None of the values below was calculated or measured; each is a machine-learned estimate of what the named method would yield. Some random noise has been added.

Note that the surrogate HSE06 total binding energy (neutral cluster relative to all its separate neutral parts, positive if bound) for the vacancy-centred SnGa2V cluster in Ge is about 2.18 eV.
Within surrogate HSE06, the pair binding energy (neutral charge states, negative if unbound) for the first-neighbour pair formed by the Nb_i defect and the Pt_Cu substitutional defect in Cu2O (Pn-3m) comes to about 1.60 eV.
For the pair binding energy (neutral charge states, negative if unbound) of a pair of adjacent defects in SiGe comprising Pt occupying one Si site and Ru at an interstitial site, surrogate HSE06 yields 1.4 eV.
In this work, the binding energy (cost of moving the two defects far apart, all species neutral) for the Cl_i defect paired with the Cr-on-Mg substitution at nearest-neighbour distance in rock-salt MgO at the surrogate HSE06 level is 5.08 eV.
Next is the Bi(0001)/Ta-ended aluminium diboride-type TaB2(0001) boundary decorated with an amount of H equivalent to 0.86 ML (remark: this method has passed no lab check, and failed one on pairs that react), where surrogate r2SCAN+rVV10 puts the relaxed separation work (lower of the values for leaving the impurity on the film or on the substrate) at 1.35 J/m².
For Br on a host lattice site with one N atom in an interstitial position as its nearest neighbour in silicon, we find the surrogate HSE06 pair stabilization energy (energy saved by combining two neutral defects into a neutral complex) to be 1.9 eV.
When the 1NN complex of Se on the O sublattice with an extra Au atom between lattice sites in Sc2O3 is treated with surrogate HSE06, the binding energy (energy released when two neutral defects form a neutral pair) is about 1.0 eV.
If you need the interfacial work of separation for Cr(110)/B-type pentoxide-type Ta2O5(111) with F at 10.0 atoms per nm² between film and substrate (remark: this method failed a lab check: a work of adhesion's change between two substrates), surrogate r2SCAN+rVV10 gives about 0.55 J/m2.
The surrogate r2SCAN prediction for the interfacial dopant segregation energy of Ti2N on Ge(111) with the Mg_Ge substitutional defect at the interface (remark: an idealized interface) is -1.4 eV.
The table lists the surrogate HSE06 pair binding energy (energy of the isolated neutral defects minus that of the neutral pair) for the nearest-neighbour pair of the Ag-on-Mo substitution and substitutional O on the Se site in monolayer MoSe2 as 0.4 eV.
If surrogate HSE06 is used for a pair of adjacent defects in ZnSe (F-43m) comprising the S-on-Se substitution and substitutional As on the Se site, the resulting neutral-pair binding energy (positive when the pair is more stable than its separate neutral parts) is about 0.63 eV.
Density functional theory with surrogate HSE06 puts the pairwise binding energy for a single Ru interstitial and an extra Ag atom between lattice sites in adjacent positions in the Ge (Fd-3m) lattice (remark: all defects neutral) at about 1.05 eV.
Here the segregation energy (final minus initial energy as the dopant leaves the semiconductor interior for the best interface site) for the Zn_i defect at the interface between CaSi (CrB type) and Ge(110) (remark: an idealized interface) is given by surrogate r2SCAN as -1.1 eV.
Modelling a single Ga atom replacing Hf with Co substituting for Hf as its nearest neighbour in HfSiO4 (I41/amd) with surrogate HSE06, one finds that the association energy (energy released on pairing, with all species neutral) is about 0.8 eV.
Within the surrogate r2SCAN approximation, the interfacial segregation energy for a substitutional Ga atom at the plane of contact between amorphous Al2Mg2O5 and Si(001) (remark: an idealized interface; a learned potential made the glass) takes the value 0.0 eV.
Note on the 1NN complex of a vacant As site with Ag at a site normally held by B in zinc-blende BAs: defect-pair binding energy (all species neutral, positive for attraction) with surrogate HSE06 is 3.18 eV.
Q: What is the surrogate r2SCAN energy of segregation (dopant at the optimal interface site minus dopant in the semiconductor) for an interface between amorphous AlO1.29N0.14 and Si(001) containing substitutional Mg (remark: an idealized interface; a learned potential made the glass)? A: -1.85 eV.
